Task: estimate the ML-DFT-r2SCAN result for rhombohedral F6InSc in No. 148.
Answer: electron effective mass 0.73 electron masses

Task: estimate the ML-DFT-r2SCAN result for orthorhombic CsP3Sn3 in No. 55.
Answer: mean lattice thermal conductivity with one isotope of each element at 300 K by the Boltzmann equation in r2SCAN 1.90 W/(m K)

Q: What does ML-DFT-r2SCAN give for cubic Ca3Ge7 in No. 229?
A: The mean linear thermal expansion at 300 K is 21.5 ppm/K.

Task: estimate the ML-DFT-r2SCAN result for (Be,Mg)Ox-inserted amorphous SiO2/HfO2 (inserted cations: 50% Be, 50% Mg) (remark: a learned potential made the glass; this method failed a lab check; the HfO2 is largely crystalline).
Answer: threshold shift -0.148 V

Q: What does ML-DFT-r2SCAN give for rhombohedral AsMgMo2O7Sc in No. 146?
A: The hole mass is 4.6 m_e.

Task: estimate the ML-r2SCAN+rVV10 result for PuBr3I in Imma.
Answer: hole mass 2.35 m_e

Q: What does ML-HSE06 on a learned potential's paths give for Co vacancy diffusion in orthorhombic CoN6RhSi4 in No. 36 (ion charge: 3, path: the easiest)?
A: The migration barrier is 1.88 eV.

Task: estimate the ML-DFT-r2SCAN result for TaBe/a-HfO2 (remark: a learned potential made the glass; this method failed a lab check).
Answer: effective work function 3.72 eV

Q: What does ML-r2SCAN+rVV10 with HSE06 band edges give for the WN(0001) (P-6m2)/AgInTe2(110) (I-42d) contact (remark: this method failed a lab check)?
A: The electron barrier is -0.15 eV.

Task: estimate the ML-DFT-r2SCAN result for monoclinic BiLa3OP (10-1) in No. 11.
Answer: surface energy 0.63 J/m²

Q: What does ML-r2SCAN+rVV10 give for a-As0.67Sb0.25Ga0.08 (remark: a learned potential made the glass)?
A: The Young's modulus is 36.0 GPa.

Task: estimate the ML-DFT-r2SCAN result for an isolated Fe impurity in palladium (Pd).
Answer: heat of solution from its element -0.81 eV

Task: estimate the ML-DFT-r2SCAN result for rhombohedral NbO6Ra2Tl (10-14) in No. 148.
Answer: ionization energy 5.69 eV

Q: What does ML-r2SCAN+rVV10 with HSE06 band edges give for the ThO2(111) (Fm-3m)/Pd3P2S8(0001) (P-3m1) heterojunction?
A: The valence offset (film less substrate) is 0.42 eV.

Q: What does ML-DFT-r2SCAN give for tetragonal AlFeNi4Si2 in No. 129?
A: The plasma frequency is 4.08 eV.

Q: What does ML-DFT-r2SCAN give for tetragonal Fe3NiPd3Ru (100) in No. 107?
A: The work function is 4.45 eV.

Q: What does ML-r2SCAN with HSE06 band edges give for the LaSi2/diamond(100) interface (remark: this method failed a lab check)?
A: The electron barrier is 4.35 eV.

Task: estimate the ML-DFT-r2SCAN result for rhombohedral Cr8Eu5 in No. 160 (remark: without LO-TO splitting).
Answer: highest zone-center phonon 257 cm⁻¹

Task: estimate the ML-DFT (LDA) result for the (131) surface of Y3WC3 in Cmcm.
Answer: surface energy 1.66 J/m²

Q: What does ML-DFT-r2SCAN give for tetragonal C2K4LiN7 in No. 139 (remark: without LO-TO splitting)?
A: The highest zone-center phonon is 2096 cm⁻¹.

Task: estimate the ML-r2SCAN+rVV10 with HSE06 band edges result for monolayer SnSe2 on Sn(100) (remark: this method failed a lab check).
Answer: electron barrier 0.06 eV

Q: What does ML-DFT-r2SCAN give for the (100) surface of NaSr4Sb3O12 in Im-3m (from the bulk band edges)?
A: The ionization energy is 4.76 eV.

Task: estimate the ML-r2SCAN+rVV10 with HSE06 band edges result for Fm-3m YSb(100) on P4/nmm SnO(001) (remark: this method failed a lab check).
Answer: electron barrier -0.13 eV

Task: estimate the ML-DFT-r2SCAN result for La3Ga3GeMo3 in I4mm.
Answer: formation energy -0.40 eV per atom